Estimated by a model fitted to DFT

Task: estimate the ML-predicted r2SCAN+rVV10 result for a film of tantalum(110) on beryllium aluminate (101) (olivine structure) (remark: this method failed a lab check: a work of adhesion's change between two substrates).
Answer: work of interfacial separation per unit area 2.17 J/m²

Q: What does ML-predicted r2SCAN+rVV10 give for I4/mmm Ba3In2O6(001) on R-3m Ba3V2O8(0001)?
A: The interface separation energy is 0.64 J/m².

Task: estimate the ML-predicted r2SCAN+rVV10 result for Fd-3m YRh2(110) on Pm-3m Cu3Au(110).
Answer: interface separation energy 3.86 J/m²

Q: What does ML-predicted r2SCAN+rVV10 give for titanium carbide (100) on a Ti4O5(100) substrate?
A: The interface separation energy is 3.01 J/m².

Task: estimate the ML-predicted r2SCAN+rVV10 result for scandium diboride (11-20) on a ScRh3(100) substrate.
Answer: interface separation energy 4.78 J/m²

Task: estimate the ML-predicted r2SCAN+rVV10 result for chromium antimonide (10-10) on a niobium tetratelluride (100) substrate.
Answer: interface separation energy 0.51 J/m²

Task: estimate the ML-predicted r2SCAN+rVV10 result for ScNi2(100) on a Cs2HgO2(001) substrate (remark: this method failed a lab check: work of separation).
Answer: interface separation energy 1.21 J/m²

Task: estimate the ML-predicted r2SCAN+rVV10 result for a film of beryllium(0001) on iridium monosilicide (011) (MnP structure) (remark: this method has passed no lab check, and failed one on pairs that react).
Answer: work of interfacial separation per unit area 2.86 J/m²

Task: estimate the ML-predicted r2SCAN+rVV10 result for Sr3SiO(100) on a Sr2SnS4(100) substrate.
Answer: interface separation energy 1.37 J/m²

Q: What does ML-predicted r2SCAN+rVV10 give for Pm-3n Mo3Ge(100) on Fm-3m Na2Te(110) (remark: this method failed a lab check: work of separation)?
A: The interface separation energy is 1.23 J/m².

Q: What does ML-predicted r2SCAN+rVV10 give for LuRh2(110) on an YIr2(110) substrate?
A: The interface separation energy is 5 J/m².

Task: estimate the ML-predicted r2SCAN+rVV10 result for KAs(010) on a barium stannate (110) substrate.
Answer: interface separation energy 0.61 J/m²

Task: estimate the ML-predicted r2SCAN+rVV10 result for barium orthotitanate (010) on a 4H silicon carbide (0001)B substrate.
Answer: interface separation energy 1.86 J/m²

Q: What does ML-predicted r2SCAN+rVV10 give for niobium diboride (11-20) on a bismuth indate (100) substrate (remark: this method failed a lab check: work of separation)?
A: The interface separation energy is 2.27 J/m².

Task: estimate the ML-predicted r2SCAN+rVV10 result for MgAg(111) on a Bi2OS2(001) substrate (remark: this method failed a lab check: work of separation).
Answer: interface separation energy 0.81 J/m²

Task: estimate the ML-predicted r2SCAN+rVV10 result for aluminum diboride (10-11) on a scandium niobate (110) substrate (remark: this method failed a lab check: work of separation).
Answer: interface separation energy 1.35 J/m²

Task: estimate the ML-predicted r2SCAN+rVV10 result for a film of iron(110) on sodium oxide (110) (antifluorite structure) (remark: this method failed a lab check: a work of adhesion's change between two substrates).
Answer: work of interfacial separation per unit area 1.43 J/m²

Q: What does ML-predicted r2SCAN+rVV10 give for P63/mmc Cd(0001) on P63/mmc MgMoN2(0001) (remark: this method failed a lab check: work of separation)?
A: The interface separation energy is 1.45 J/m².

Task: estimate the ML-predicted r2SCAN+rVV10 result for a film of AgMg(110) on Sr-ended SrVO3(001) (cubic perovskite structure) (remark: this method has passed no lab check, and failed one on pairs that react).
Answer: work of interfacial separation per unit area 0.98 J/m²

Task: estimate the ML-predicted r2SCAN+rVV10 result for palladium monotelluride (10-10) on a sodium telluride (110) substrate (remark: this method failed a lab check: work of separation).
Answer: interface separation energy 0.37 J/m²

Task: estimate the ML-predicted r2SCAN+rVV10 result for Cu6Sn5(110) on a titanium aluminide (001) substrate.
Answer: interface separation energy 3.89 J/m²

Task: estimate the ML-predicted r2SCAN+rVV10 result for niobium(100) on an erbium oxyselenide (01-11) substrate (remark: this method failed a lab check: work of separation).
Answer: interface separation energy 1.78 J/m²

Task: estimate the ML-predicted r2SCAN+rVV10 result for titanium disilicide (111) [Fddd] on an iron platinum (100) substrate.
Answer: interface separation energy 3.88 J/m²

Q: What does ML-predicted r2SCAN+rVV10 give for Be(0001) on SrMoO3(110) (cubic perovskite structure) (remark: this method has passed no lab check, and failed one on pairs that react)?
A: The work of interfacial separation per unit area is 2.15 J/m².